Calculated results with some random noise added

approximate HSE06 hybrid DFT run on orthorhombic HfO₂ (space group Pca2₁), aluminum–lanthanum complex (Al_Hf–La_Hf) finished: binding energy ((Al_Hf-La_Hf) (q = -2) formed from Al_Hf (q = -1) + La_Hf (q = -1), positive if bound) = 0.43 eV
approximate HSE06 hybrid DFT run on romarchite (SnO), potassium–vacancy complex (K_Sn–V_Sn) (remark: the host may rearrange around K_Sn–v_Sn(-1); at or just beyond a band edge in HSE06) finished: (3−/−) charge transition level above the VBM = 0.04 eV
approximate HSE06 hybrid DFT run on beta-Ga₂O₃ (space group C2/m), calcium–zirconium complex (Ca_Ga–Zr_Ga) finished: donor ionization energy (0/+) = 3.29 eV
approximate HSE06 hybrid DFT run on beta-Si₃N₄, carbon–phosphorus complex (C_Si–P_Si) finished: (0/+) charge transition level above the VBM = 2.74 eV
approximate r2SCAN meta-GGA run on TiO2 (space group P42/mnm), Sr migration by the vacancy mechanism, rutile, on Ti's site, paired with a vacancy of Ti, charge -6 (remark: The guest and the vacancy have formal charges of one sign, so they may repel, and be kept together only by the definition) finished: migration barrier in all three dimensions = 2.21 eV
approximate HSE06 hybrid DFT run on monoclinic ZrO₂ (space group P2₁/c), scandium–fluorine complex (Sc_Zr–Fᵢ) (remark: Sc_Zr–F_i can rearrange into a lower defect; F_i can rearrange into a lower defect) finished: binding energy (EF at midgap, positive if bound) = -0.17 eV
approximate HSE06 hybrid DFT run on α-quartz GeO2 (space group P3121), F on O's site next to Si on Ge's site finished: binding energy (neutral pair from neutral constituents, positive if bound) = 0.38 eV
approximate HSE06 hybrid DFT run on wurtzite GaN (space group P63mc), C on N's site next to Zn on Ga's site finished: binding energy (EF at the CBM, positive if bound) = -0.76 eV
approximate HSE06 hybrid DFT run on monoclinic HfZrO₄ (space group Pc), strontium–tungsten complex (Sr_Hf–W_Hf), ordered mixed crystal (remark: some electrons of Sr_Hf–W_Hf(-5) may be the host's own; Sr_Hf–W_Hf(-5) may not be converged; some electrons of W_Hf(-3) may be the host's own) finished: binding energy ((Sr_Hf-W_Hf) (q = -5) formed from Sr_Hf (q = -2) + W_Hf (q = -3), positive if bound) = -0.11 eV
approximate r2SCAN meta-GGA run on CaF2 (space group Fm-3m), Si migration by the vacancy mechanism, fluorite-type, on Ca's site, paired with a vacancy of Ca, charge 0 finished: migration barrier in all three dimensions = 1.76 eV
approximate HSE06 hybrid DFT run on zinc-blende SiC, carbon–phosphorus complex (C_Si–P_Si) finished: binding energy (EF at the VBM, positive if bound) = -0.32 eV
approximate HSE06 hybrid DFT run on α-quartz SiO₂ (space group P3₂21), tin–tin complex (Sn_Si–Sn_Si) finished: acceptor ionization energy (−/0) = 5.95 eV
approximate HSE06 hybrid DFT run on cubic Y₂O₃, fluorine–oxygen complex (F_O–Oᵢ) (remark: F_O–O_i(-1) has rearranged away from the named sites; F_O–O_i(-2) has rearranged away from the named sites; at or just beyond a band edge in HSE06) finished: (2−/−) charge transition level above the VBM = 5.96 eV
approximate HSE06 hybrid DFT run on alpha-Al₂O₃ (space group R3̄c), calcium–vacancy complex (Ca_Al–V_Al) (remark: Ca_Al–v_Al can rearrange into a lower defect; v_Al can rearrange into a lower defect) finished: binding energy ((Ca_Al-V_Al) (q = -3) formed from Ca_Al (q = -1) + V_Al (q = -2), positive if bound) = 0.16 eV
approximate HSE06 hybrid DFT run on wurtzite AlN (space group P63mc), C on N's site next to Ge on Al's site finished: binding energy (neutral pair from neutral constituents, positive if bound) = 4.94 eV
approximate HSE06 hybrid DFT run on zinc-blende GaAs (space group F-43m), B on Ga's site next to Cu on Ga's site finished: binding energy (neutral pair from neutral constituents, positive if bound) = -0.15 eV
approximate HSE06 hybrid DFT run on Si, phosphorus–antimony complex (P_Si–Sb_Si) finished: binding energy (EF at the CBM, positive if bound) = 0.42 eV
approximate HSE06 hybrid DFT run on zircon (ZrSiO₄), vacancy–vacancy complex (V_O–V_Zr) (remark: the host may rearrange around v_Zr(0)) finished: binding energy (neutral pair from neutral constituents, positive if bound) = 5.76 eV
approximate HSE06 hybrid DFT run on C (space group Fd-3m), Al on C's site next to Be on C's site finished: (−/0) charge transition level below the CBM = 3.97 eV
approximate HSE06 hybrid DFT run on Si2N2O (space group Cmc21), vacancy of N next to a vacancy of Si (remark: v_N–v_Si(-3) can rearrange into a lower defect; v_N–v_Si(-3) may not be converged; v_N–v_Si can rearrange into a lower defect; v_N can rearrange into a lower defect; the host may rearrange around v_Si(-2); v_Si can rearrange into a lower defect) finished: binding energy ((V_N-V_Si) (q = -3) formed from V_N (q = -1) + V_Si (q = -2), positive if bound) = 5.1 eV
approximate r2SCAN meta-GGA run on InP, Cᵢ diffusion, neutral, unpaired electrons: 2 (remark: If the spin changes on the way, to 0 unpaired electrons, the barrier in r2SCAN could be as low as 1.05 eV; If the spin changes on the way, to 0 unpaired electrons, the barrier in HSE06 could be as low as 1.12 eV) finished: migration barrier in all three dimensions = 1.25 eV
approximate r2SCAN meta-GGA run on ordered crystalline InGaZnO₄ (space group P2/m), Asᵢ diffusion, +3 charge state finished: E_mig along [0 1 0] = 1.16 eV
approximate r2SCAN meta-GGA run on wurtzite BeO (space group P6₃mc), V_O-mediated S_O diffusion, neutral (remark: At the highest saddle the closed shell isn't the lowest electronic state) finished: barrier to migration along the (0 0 1) plane = 5.21 eV
approximate r2SCAN meta-GGA run on hexagonal La₂O₃ (space group P3̄m1), Taᵢ diffusion, +5 charge state finished: barrier to migration along the (0 0 1) plane = 1.88 eV
approximate HSE06 hybrid DFT run on cubic BN (space group F4̄3m), magnesium–vacancy complex (Mg_B–V_B) (remark: Mg_B–v_B(+1) can rearrange into a lower defect; the host may rearrange around Mg_B–v_B(+1); Mg_B–v_B can rearrange into a lower defect) finished: binding energy (EF at the VBM, positive if bound) = 1.18 eV